| compound | functional | remark | per-atom formation energy [eV/atom] |
|---|---|---|---|
| a-IGTO (Ga:Sn:In = 52:36:12) | ML-r2SCAN+rVV10 | a learned potential made the glass | -1.9 |
| amorphous La53Zr47 oxide | ML-r2SCAN+rVV10 | a learned potential made the glass | -3.7 |
| a-C-H-Sb (32 at.% H and 15 at.% Sb, balance C, mass density 2.283 g cm⁻³) | ML-r2SCAN+rVV10 | a learned potential made the glass | 0.3 |
| amorphous aluminum silicon lanthanum oxide (Al₀.₅₉Si₀.₃₄La₀.₀₇O₁.₆₇) | ML-r2SCAN+rVV10 | a learned potential made the glass | -3.2 |
| amorphous Ti-Al-Ta-Fe alloy (10 at.% Al, 7 at.% Ta and 6 at.% Fe, balance Ti) | ML-r2SCAN | a learned potential made the glass | 0.0 |
| a-Y-Hf-N (24 at.% Hf and 10 at.% N, balance Y) | ML-r2SCAN | a learned potential made the glass | -0.2 |
| a-Ti-P-K-O (cation ratio Ti:P:K = 79:14:7) | ML-r2SCAN+rVV10 | a learned potential made the glass | -3.1 |
| amorphous Mo84Te16 oxide | ML-r2SCAN+rVV10 | a learned potential made the glass | -2.1 |